Task: estimate the ML-r2SCAN+rVV10 result for hexagonal Sr₄OCl₆ (P6₃mc) (remark: without LO-TO splitting).
Answer: top optical phonon 396 cm⁻¹

Task: estimate the ML-r2SCAN+rVV10 result for the cubic KZrO₃ (100) surface (Pm3̄m).
Answer: surface energy 0.80 J/m²

Task: estimate the ML-r²SCAN result for monoclinic Ca₂Hg₄As₃I₂Cl (P2₁).
Answer: electronic permittivity by r2SCAN 7.20

Task: estimate the ML-r2SCAN+rVV10 result for CuZn(110) on MoSi2(110) (molybdenum disilicide structure) (remark: this method failed a lab check).
Answer: work of separation 2.97 J/m²

Q: What does ML-r2SCAN with HSE06 band edges give for a La vacancy (V_La) in tetragonal La₂Ag₂O₂TeS (P4mm) (in the growth that favours it most) (remark: further charges may be stable)?
A: The formation energy with Fermi level in mid gap is 0.95 eV.

Q: What does an ML model of the study of a defect (r2SCAN, against HSE06's band edges) give for H in an interstitial position (Hᵢ) in monoclinic Ag₄CdGe₂S₇ (Cc) (remark: further charges may be stable)?
A: The defect's formation energy in mid-gap, under the growth that favours it is 0.99 eV.

Task: estimate the ML-r2SCAN+rVV10 result for amorphous Si₀.₆₃C₀.₂₂N₀.₀₈H₀.₀₇ (mass density 2.253 g cm⁻³) (remark: a learned potential made the glass).
Answer: Young's modulus 127 GPa

Q: What does ML-r²SCAN give for amorphous Al59Ni30La11 oxide (remark: a learned potential made the glass)?
A: The static dielectric constant is 11.7.

Task: estimate the ML-r²SCAN result for amorphous Al₀.₈₃Mg₀.₁₇O₁.₄₁₅ (remark: a learned potential made the glass).
Answer: static dielectric constant 8.6

Task: estimate the ML-r2SCAN+rVV10 with HSE06 band edges result for Pd(111)/AlPO₄(101̄2).
Answer: electron barrier 3.44 eV

Q: What does ML-r²SCAN give for amorphous Si₀.₅₂Al₀.₃₆La₀.₁₂O₁.₇₆ (remark: a learned potential made the glass)?
A: The estimated gap with tail states is 4.30 eV.

Q: What does ML-r2SCAN+rVV10 give for monolayer HfS₂ supported on Ti(0001)?
A: The unrelaxed work of separation is 3.16 J/m².